Machine-learning estimates, not calculations

## zinc-blende GaAs, interstitially diffusing Fe in charge state +3
ML-estimated r2SCAN results
kinetic barrier to long-range diffusion: 0.86 eV

## wurtzite AlN, Fe at an Al site next to a Fe_i interstitial
ML-HSE06 results
binding energy (positive if they attract) (Fe_Al(-1) + Fe_i(0) → Fe_Al–Fe_i(-1)): 0.75 eV

## 4H-SiC, 1NN complex of B substituting for C with one Al atom in place of a host C atom
ML-HSE06 results
pair binding energy (Al_C(+2) + B_C(0) → Al_C–B_C(+2)): 1.26 eV

## rock-salt MgO, first-neighbour pair formed by an interstitial H atom and P substituting for Mg
ML-HSE06 results
binding energy (positive if they attract) (Fermi level at the conduction band's bottom): 2.02 eV

## m-HfO2, nearest-neighbour configuration of S substituting for O and interstitial Fe
ML-HSE06 results
complex binding energy for total charge -1: 0.61 eV

## cuprite Cu2O, Ga_Cu-Na_Cu pair
surrogate HSE06 results
binding energy of the +1 complex: 0.14 eV

## theta-Al2O3, N on O's site next to Sc on Al's site
ML-estimated HSE06 results
remark: shallow levels aren't counted
transition level above valence band (+2/+1): 0.58 eV

## α-quartz SiO2, B on the Si sublattice in the first coordination shell of As substituting for Si
ML-predicted HSE06 results
remark: shallow levels aren't counted
location of ε(0/-2) above the valence band edge: 5.4 eV

## bulk 2H-MoS2, substitutional C on the S site in the first coordination shell of an interstitial Fe atom
ML-HSE06 results
remark: shallow levels aren't counted
(+1/0) level measured from the valence band maximum: 0.25 eV

## bixbyite Y2O3, Mn on interstitial sites with charge 0
ML-predicted r2SCAN results
rate-limiting migration barrier: 0.7 eV

## tungstenite (WS2) (space group P63/mmc), complex of nitrogen replacing a sulfur atom and a cobalt interstitial
estimated HSE06 results
binding energy with the Fermi level at the conduction band's bottom: 0.62 eV

## InGaZnO4 (indium gallium zinc oxide) (space group P2/m), defect pair of La at the Zn position and vanadium at an interstitial site, chemically ordered alloy
ML-predicted DFT-HSE06 results
remark: shallow levels aren't counted
transition level above valence band (+1/0): 2.98 eV

## β-Si3N4, one P atom in place of a host Si atom paired with a single Zr atom replacing Si at nearest-neighbour distance
ML-HSE06 results
remark: shallow levels aren't counted
charge transition level (-2/-3) below the conduction band minimum: 0.78 eV

## hexagonal BN, Ni_B-N_i pair
ML-estimated HSE06 results
energy gain upon Ni_B(-2) + N_i(-3) → Ni_B–N_i(-5): -0.9 eV

## zinc-blende ZnS (space group F-43m), first-neighbour pair formed by a single F atom replacing S and the F-on-S substitution
estimated HSE06 results
remark: shallow levels aren't counted
transition level above valence band (0/-2): 3.23 eV

## litharge-type SnO, Ti in place of one Sn atom paired with Y substituting for Sn
ML-predicted HSE06 results
fixed-charge binding energy for Ti_Sn(0) + Y_Sn(+1) → Ti_Sn–Y_Sn(+1): 0.03 eV